Surrogate-model predictions for materials that may not exist (not simulated directly):

compound & space group & functional & cohesive energy Ec [eV atom⁻¹] \\
\hline
Ca4Sc6InSn6Au & P-3m1 & ML-DFT-r2SCAN & 4.0 \\
Ni5 Sn7 & I4mm, tetragonal & ML-DFT-r2SCAN & 4.0 \\
Mg2Pd2Nb & R-3m & ML-DFT-r2SCAN & 4.0 \\
La2 Ni3 Rh1 Sb4 & P4̄m2, tetragonal & ML-DFT-r2SCAN & 4.5 \\
N4 Ni4 Zr1 & Pmmm, orthorhombic & ML-DFT-r2SCAN & 5.1 \\
F7 Pd1 Sc1 Zn1 & P2₁/c, monoclinic & ML-DFT-r2SCAN & 4.5 \\
Al1 N4 V4 & I4/m, tetragonal & ML-DFT-r2SCAN & 5.8 \\
MgLiCu2As2 & I212121 & ML-r2SCAN+rVV10 & 3.4 \\
N12 Sc3 V11 & P6/m, hexagonal & ML-DFT-r2SCAN & 6.1 \\
Ge23 Pt6 Sb1 & I4/mmm, tetragonal & ML-DFT-r2SCAN & 4.3 \\
N4 Si2 Zr1 & Pnma, orthorhombic & ML-DFT-r2SCAN & 6.3 \\
F3 O3 Sb2 & Amm2, orthorhombic & ML-r2SCAN+rVV10 & 4.0 \\
Hf2 N1 Pd1 V1 & P4/mmm, tetragonal & ML-DFT-r2SCAN & 6.3 \\
C4 Co3 La4 Ta1 & P4₂/mmc, tetragonal & ML-DFT-r2SCAN & 6.0 \\
In1 Ni1 Sc1 Te1 & P6̄m2, hexagonal & ML-r2SCAN+rVV10 & 4.2 \\
TiGeO3 & I4 & ML-DFT-r2SCAN & 5.8 \\
Ga3 H4 Mn1 Na4 O12 & P4̄, tetragonal & ML-DFT-r2SCAN & 4.1 \\
La1 Pt2 Sb1 & Cmcm, orthorhombic & ML-DFT-r2SCAN & 5.5 \\
Ag15 Ca3 La1 Pt3 Sc2 & Immm, orthorhombic & ML-r2SCAN+rVV10 & 3.8 \\
Al6 Mn2 Sr1 & Immm, orthorhombic & ML-DFT-r2SCAN & 3.5 \\
Al4 Fe3 Gd8 Os9 & P6₃/mmc, hexagonal & ML-DFT-r2SCAN & 6.0 \\
Li1 Na2 Np1 O4 & I4/mmm, tetragonal & ML-DFT-r2SCAN & 5.0 \\
Ga3 Re4 & R3̄, rhombohedral & ML-DFT-r2SCAN & 5.5 \\
Li6 Mg6 Sc2 Ta1 Zn3 & Cmcm, orthorhombic & ML-DFT-r2SCAN & 2.2 \\